These calculated values have been blurred a little, so none is exact.

Question: For substitutional Sb on Si site 1 of plane 3, with 4 Si nearest neighbors, in sample 4 of an amorphous Pt0.50Si0.50 contact to Si, what is the segregation energy with respect to a bulk site in approximate HSE06+SOC? Answer: about -0.98 eV.
Approximate r2SCAN+rVV10 with HSE06 band edges puts the conduction band offset of the film with respect to the substrate for cubic CoCr2O4(100) grown on cubic MgAl2O4(100) at -1.38 eV.
For the E(solute at interface) − E(solute in bulk In0.25Ga0.75As) of an interstitial hydrogen atom at the interface of In0.25Ga0.75As grown on (001)-oriented GaAs (1.56×10¹⁴ per cm²), approximate DFT-HSE06 yields about 0.05 eV.
The table lists the approximate DFT-HSE06 double donor level (2+/+) below Ec for Si on Hf's site next to interstitial Cu in monoclinic HfO2 (P21/c) as about 2.97 eV.
In the case of PdSe2 on TiNBr (remark: unreliable, as it has next to no gap), the conduction band offset of the top layer with respect to the bottom layer from approximate r2SCAN+rVV10 with HSE06 band edges is about 1.5 eV.
The approximate DFT-HSE06 prediction for the double donor level (2+/+) below Ec of Al on Zr's site next to Ta on Hf's site in HfZrO4 (Pc, an ordered alloy) (remark: the host may rearrange around Al_Zr–Ta_Hf(+2)) is 4.78 eV.
